Within ML-HSE06, Ge₂O₃₀Ti₁₃ [Pmmm, No. 47] is found to have an estimated band gap of 3.10 eV.
Co₂Cs₂O₃ [Pnma, No. 62] was studied in ML-HSE06, where its estimated band gap equals 3.23 eV.